At the ML-r²SCAN+rVV10 level, Al-Te-Sb-Se glass (28 at.% Te, 26 at.% Sb and 7 at.% Se, balance Al) (remark: a learned potential made the glass) shows a ΔE<sub>f</sub> of -0.29 eV/atom.

According to ML-r²SCAN+rVV10, amorphous Si91Zr4Ca3B2 oxide (remark: a learned potential made the glass) has a ΔE<sub>f</sub> of -3.00 eV/atom.

According to ML-r²SCAN, Si-Zr glass (46 at.% Zr, balance Si) (remark: a learned potential made the glass) has a ΔE<sub>f</sub> of -0.62 eV/atom.

At the ML-r²SCAN level, amorphous Ni74B17Co9 (remark: a learned potential made the glass) shows a ΔE<sub>f</sub> of 0.00 eV/atom.

According to ML-r²SCAN+rVV10, amorphous Co54Al46 oxynitride with 40% N (remark: a learned potential made the glass) has a ΔE<sub>f</sub> of -1.70 eV/atom.

At the ML-r²SCAN+rVV10 level, amorphous Sb27Ge31Te42 (remark: a learned potential made the glass) shows a ΔE<sub>f</sub> of 0.08 eV/atom.

According to ML-r²SCAN+rVV10, C:H glass (31 at.% H, 2.213 g/cc) (remark: a learned potential made the glass) has a ΔE<sub>f</sub> of 0.29 eV/atom.

At the ML-r²SCAN level, amorphous Fe76Zr10B14 (remark: a learned potential made the glass) shows a ΔE<sub>f</sub> of 0.03 eV/atom.

At the ML-r²SCAN level, glassy Ni-Ti-Zr (15 at.% Ti and 13 at.% Zr, balance Ni) (remark: a learned potential made the glass) shows a ΔE<sub>f</sub> of -0.28 eV/atom.

At the ML-r²SCAN+rVV10 level, titanium gallium tin oxide glass (Ga/(Ti+Ga+Sn) = 0.19, Sn/(Ti+Ga+Sn) = 0.11) (remark: a learned potential made the glass) shows a ΔE<sub>f</sub> of -2.93 eV/atom.

According to ML-r²SCAN+rVV10, Se-As-Ge glass (43 at.% As and 10 at.% Ge, balance Se) (remark: a learned potential made the glass) has a ΔE<sub>f</sub> of -0.04 eV/atom.

At the ML-r²SCAN+rVV10 level, zinc boron oxide glass (Zn<sub>0.79</sub>B<sub>0.21</sub>O<sub>1.105</sub>) (remark: a learned potential made the glass) shows a ΔE<sub>f</sub> of -1.79 eV/atom.

At the ML-r²SCAN+rVV10 level, amorphous In62Nb30Cu8 oxide (remark: a learned potential made the glass) shows a ΔE<sub>f</sub> of -2.18 eV/atom.

According to ML-r²SCAN+rVV10, tellurium lanthanum gallium bismuth oxide glass (La/(Te+La+Ga+Bi) = 0.3, Ga/(Te+La+Ga+Bi) = 0.17, Bi/(Te+La+Ga+Bi) = 0.13) (remark: a learned potential made the glass) has a ΔE<sub>f</sub> of -2.07 eV/atom.

At the ML-r²SCAN+rVV10 level, O-Si-H glass (28 at.% Si and 14 at.% H, balance O, 2.141 g/cc) (remark: a learned potential made the glass) shows a ΔE<sub>f</sub> of -2.38 eV/atom.

At the ML-r²SCAN+rVV10 level, amorphous C73Si27 at 2.284 g/cm³ (remark: a learned potential made the glass) shows a ΔE<sub>f</sub> of 0.54 eV/atom.